Machine-learning estimates for materials that may not exist (not simulated directly).

| Formula | Functional | Remark | Electron barrier height [eV] |
|---|---|---|---|
| GdSb(100) on top of SrGa4O7(110) | ML-r2SCAN+rVV10 with HSE06 band edges | this method failed a lab check; 4f levels left out | 0.48 |